{"formula": "rubidium barium strontium oxide (Rb2Ba2SrO4)", "sg": "C2/m", "xc": "ML-r2SCAN+rVV10", "E_f [eV/atom]": -2.23}
{"formula": "SrTa2O6(100) [Pnma] with a VB2(10-11) [P6/mmm] overlayer", "xc": "ML-r2SCAN+rVV10 with HSE06 band edges", "remark": "this method failed a lab check", "Ec − EF at the interface [eV]": 0.40}
{"formula": "titanium nickel carbide (Ti3Ni20C6)", "sg": "Fm-3m", "xc": "ML-DFT-r2SCAN", "intrinsic resistivity at 300 K [micro-ohm cm]": 74}
{"formula": "O11Te4Tm2", "sg": "C2/c", "case": "oxygen antisite on the thulium site, growth conditions giving the lowest defect formation energy", "xc": "ML-r2SCAN with HSE06 band edges", "remark": "further charges may be stable", "defect formation energy with EF halfway between the VBM and CBM [eV]": 2.63}
{"formula": "β-Al1.5Ga0.5O3/β-Al1.25In0.5Ga0.25O3 on β-Al0.25Ga1.75O3(010)", "xc": "an ML model of a dielectric-dependent hybrid+SOC", "remark": "this method failed a lab check", "hole barrier from β-Al1.5Ga0.5O3 into β-Al1.25In0.5Ga0.25O3 [eV]": 0.00}
{"formula": "crystalline SnW–amorphous HfO2 interface", "xc": "ML-DFT-r2SCAN", "remark": "a learned potential made the glass", "work of separation W_sep without relaxation [J m⁻²]": 0.74}
{"formula": "yttrium manganese boride (YMn3B2)", "sg": "P6/mmm", "xc": "ML-DFT-r2SCAN", "predicted electronic band gap [eV]": 0.00}
{"formula": "Ni9CuGa2", "sg": "P4/mmm", "xc": "ML-DFT-r2SCAN", "E_f [eV/atom]": -0.15}
{"formula": "C10H8F2Br2O2", "sg": "Cc", "xc": "ML-r2SCAN+rVV10", "hole mass [m_0]": 6.4}
{"formula": "Al-Hf-O-N glass (cation ratio Al:Hf = 62:38, N/(N+O) = 0.64)", "xc": "ML-r2SCAN with HSE06's shift", "remark": "a learned potential made the glass; this method failed a lab check", "predicted Tauc-plot optical bandgap [eV]": 3.62}
{"formula": "ScV5 intermetallic", "sg": "P6/mmm", "case": "interchange of one Sc atom and one V atom, charge: 0", "xc": "ML-DFT-r2SCAN", "formation energy of a pair of neighbouring anti-site defects [eV]": 0.89}
{"formula": "strontium aluminum hafnium oxide (Sr2Al2Hf2O9)", "sg": "Pbcn", "case": "hafnium antisite on the strontium site", "xc": "ML-r2SCAN with HSE06 band edges", "remark": "further charges may be stable", "ε(+/0) − Ev [eV]": 5.46}